Estimates, from a fitted model

compound | ML-estimated band gap [electron-volts]
AgTmSrTe3 = 1.5
ZrDyKS4 = 2.2
Zn0.98In0.02S = 3.6
KNdGe0.95Si0.05S4 = 3.2
TiSeO = 0.51
MgB4H18S16 = 4.0
P0.7Er0.3Si1.67 = 0.71
In0.95Bi0.05Se = 1.1
KB3P1.25As0.75S10 (I41/a) = 3.0
Na2Cd3S4 (C2/c) = 2.7
V3InO9 = 2.5
EuV2Bi0.95Lu0.05O8 = 2.7
PdCaKO3F = 2.1
FeTi2O2Se2 = 0.61
SnP4Se8 = 1.9
AlTlS2 = 2.7
SbTeF = 1.3
Zn0.98Mg0.02SnAs2 = 0.69
KCu4Ta0.2V2.8O12 = 1.9
InGa2As3 (I-4m2) = 1.0
Be3TeO6 = 4.2
Fe4HfP12 = 0.24
YP66 = 0.8
Be0.95Cd0.05Te = 2.9
K0.6Cs0.4AuS5 = 2.2
Cd0.06In0.95S0.05Sb0.94 = 0.29
GaH9N3Br3 = 4.7
Sr3B2Ge3O12 = 5.2
Tl0.8In0.43Sn0.57Se2 = 1.3
ScCu3S3 = 1.1
AlBeNa3Ge2O8 = 5.3
Cs2SF6 = 4.8